amorphous SiO2/HfO2 with an oxide layer of 75% Tb and 25% Pr by ML-r²SCAN (remark: a learned potential made the glass; this method failed a lab check; the HfO2 is largely crystalline) → threshold shift -0.47 V